Machine-learning estimates, not calculations

sphalerite zinc selenide, pair made of Ga incorporated on the Zn sublattice and O incorporated on the Se sublattice / ML-predicted DFT-HSE06 / binding energy (positive if they attract) (Fermi level at mid-gap): 0.11 eV